Machine-learning estimates, not calculations

Hf₂S(0001)/AlB₂(10-12) was studied in ML-r2SCAN+rVV10, where its work of separation W_sep equals 3.99 J m-2.
Within ML-r2SCAN+rVV10, V(100)/HfSiO₄(110) (remark: this method failed a lab check: work of separation) is found to have a work of separation W_sep of 1.83 J m-2.
Within ML-r2SCAN+rVV10, SrNbO₃(010)/RuP₂(101) (remark: this method failed a lab check: work of separation) is found to have a work of separation W_sep of 2.18 J m-2.
Within ML-r2SCAN+rVV10, CuAl₂(110)/BaNb₇O₉(001) is found to have a work of separation W_sep of 1.22 J m-2.
Within ML-r2SCAN+rVV10, Imm2 Cu2GeTe3(101) on Pna21 ZnCl2(100) (remark: this method failed a lab check: work of separation) is found to have a work of separation W_sep of 0.57 J m-2.
Within ML-r2SCAN+rVV10, P63/mmc Zr(10-11) on P42/ncm AuI(001) (remark: this method failed a lab check: work of separation) is found to have a work of separation W_sep of 1.84 J m-2.
P6222 NbSi2(10-10) on Pm-3m LaAlO3(110) was studied in ML-r2SCAN+rVV10 (remark: this method failed a lab check: work of separation), where its work of separation W_sep equals 1.78 J m-2.
Ba₂CaWO₆(101)/Ba₂MgWO₆(111) was studied in ML-r2SCAN+rVV10, where its work of separation W_sep equals 2.9 J m-2.